Output of a DFT surrogate for known or invented materials:

Formula	Symmetry	System	Theory	Remark	Result
NdIr2	Fd-3m	neutral Ir vacancy, Ir-rich	ML-r2SCAN	-	formation enthalpy 2.31 eV
Zr4ReN5 (zirconium rhenium nitride)	I4/m	-	ML-r2SCAN	-	electrical resistivity at 300 K 42.6 μΩ-cm
Ru(10-11) contact on MgCl2(0001)	-	-	ML-r2SCAN+rVV10 with HSE06 band edges	this method failed a lab check	n-type Schottky barrier height 1.91 eV
Sr6AcZr4Sn3NO20	P-1	-	ML-r2SCAN and HSE06	-	ε∞ 4.00
TiN(100) contact on Rb2Te(111)	-	-	ML-r2SCAN+rVV10 with HSE06 band edges	this method failed a lab check	n-type Schottky barrier height 0.48 eV
LaAlO3 (lanthanum aluminum oxide)	R-3c	Ge_Al center	ML-r2SCAN with HSE06 band edges	further charges may be stable	E(0/1+) - E_VBM 4.79 eV
Hf0.57Ta0.43 glass	-	-	ML-r2SCAN	a learned potential made the glass; the modulus is about 15% above a fully relaxed glass's	elastic modulus (E) 99 GPa
Sc5In2O2 (scandium indium oxide)	Imma	(110) face	ML-r2SCAN+rVV10	-	surface energy 1.24 J/m2
HfO2–CuTa interface	-	-	ML-r2SCAN	a learned potential made the glass; this method failed a lab check	Φm,eff 3.87 eV
SiIr3B4	P63/m	neutral B vacancy, B-rich	ML-r2SCAN	-	formation enthalpy -0.41 eV
ZrO2–crystalline MoAlC2 interface, with 7 O/nm² at the interface	-	-	ML-r2SCAN	a learned potential made the glass; this method failed a lab check	Φm,eff 4.13 eV
Zr2TaTi2P2N2	P321	V_Ta (q = 0) center, under tantalum-rich conditions	ML-r2SCAN	-	formation enthalpy 2.24 eV
La5IrS4	I4/mmm	-	ML-r2SCAN	-	bulk elastic modulus 81 GPa
1L Bi2Se3 contacted by TiTe2	-	-	ML-r2SCAN+rVV10 with HSE06 band edges	this method failed a lab check	n-type Schottky barrier height -0.37 eV
intermetallic La2Co9Al	Cmmm	-	ML-r2SCAN	-	ΔHf -0.03 eV atom⁻¹
ZrTaO3F3	Pnma	-	ML-r2SCAN	-	static dielectric constant 18.3
amorphous Ge0.42Sb0.3Se0.15Ag0.13	-	-	ML-r2SCAN+rVV10	a learned potential made the glass	elastic modulus (E) 46.4 GPa
MnSe(100)/WO3(001) interface	-	-	ML-r2SCAN+rVV10 with HSE06 band edges	-	VBO (MnSe − WO3) 2.06 eV
Zr3N4 (zirconium nitride)	C2/m	V_N (q = 0) center, under nitrogen-rich conditions	ML-r2SCAN	-	formation enthalpy 2.79 eV
TaRuN (tantalum ruthenium nitride)	Pnma	interstitial Ru (Ru_i) diffusion, path: the easiest	ML-r2SCAN on a learned potential's paths	-	diffusion barrier 1.09 eV
1L GeSe contacted by Ni(111)	-	-	ML-r2SCAN+rVV10 with HSE06 band edges	this method failed a lab check	n-type Schottky barrier height 0.88 eV
amorphous Ge0.53Si0.24Ga0.23	-	-	ML-r2SCAN+rVV10	a learned potential made the glass	formation energy relative to the pure elements 0.14 eV atom⁻¹
C20H26N4NiO8	P-1	-	ML-r2SCAN+rVV10	-	effective mass of a hole (m*h) 13.5 mₑ
CoBiTe3 (cobalt bismuth telluride)	R3m	-	ML-r2SCAN+rVV10	-	static dielectric constant 43.8
Ag2NiTi2Se6 (silver nickel titanium selenide)	P-31m	Mg_Ni center	ML-r2SCAN with HSE06 band edges	further charges may be stable	E(1−/0) - E_VBM 0.88 eV
Nb2HgSe2S4(20-1) surface	C2/m	-	ML-r2SCAN+rVV10	-	WF 5.48 eV
intermetallic VW4(132) surface	I4/m	-	ML-r2SCAN	-	WF 4.37 eV
Bi2HgB8N8	R-3m	-	ML-r2SCAN	-	bulk elastic modulus 86 GPa
SbPt3(110) surface	Pm-3m	-	ML-r2SCAN	-	WF 4.79 eV
Ca2ZnMoO6 (calcium zinc molybdenum oxide)	P21/c	-	ML-r2SCAN+U	-	me* 2.39 mₑ
Rb2N2F	C2/c	-	ML-r2SCAN	-	estimated band gap 0.00 eV
RuB4(100) (Pnma) with an Ag(111) overlayer	-	-	ML-r2SCAN+rVV10	this method failed a lab check	work of separation W_sep 2.47 J/m2